Surrogate-model predictions for known or invented materials (not calculations):

When Ag5In4W (P4/mmm, #123) is calculated with ML-r2SCAN (remark: probably metallic, and in good metals electrons carry most of the heat), the minimal lattice thermal conductivity (k_min) is 0.503 W m-1 K-1.

When CrErSi3Ta11Y (P4mm, #99) is calculated with ML-r2SCAN (remark: probably metallic, and in good metals electrons carry most of the heat), the minimal lattice thermal conductivity (k_min) is 0.734 W m-1 K-1.

When Ga3Sc4Zn (Amm2, #38) is calculated with ML-r2SCAN (remark: probably metallic, and in good metals electrons carry most of the heat), the minimal lattice thermal conductivity (k_min) is 0.93 W m-1 K-1.

When Co4Si (I4/m) is calculated with ML-r2SCAN (remark: probably metallic, and in good metals electrons carry most of the heat), the minimal lattice thermal conductivity (k_min) is 1.34 W m-1 K-1.

When ThBiSb (P4/nmm) is calculated with ML-r2SCAN+rVV10 (remark: probably metallic, and in good metals electrons carry most of the heat), the minimal lattice thermal conductivity (k_min) is 0.410 W m-1 K-1.

We ran ML-r2SCAN on Au2C3Pd2SiTi3 (Amm2, #38) (remark: probably metallic, and in good metals electrons carry most of the heat) and found that its minimal lattice thermal conductivity (k_min) is 1.12 W m-1 K-1.

We ran ML-r2SCAN on Mo5Nb35Pd7Sc8Zn (R3m, #160) (remark: probably metallic, and in good metals electrons carry most of the heat) and found that its minimal lattice thermal conductivity (k_min) is 0.86 W m-1 K-1.

We ran ML-r2SCAN on Al2Nb6Ru (P-62m, #189) (remark: probably metallic, and in good metals electrons carry most of the heat) and found that its minimal lattice thermal conductivity (k_min) is 1.03 W m-1 K-1.